Task: estimate the ML-RPBE result for the (001) surface of Zr2Pb (I4/mmm).
Answer: Cl adsorption energy (RPBE) -1.77 eV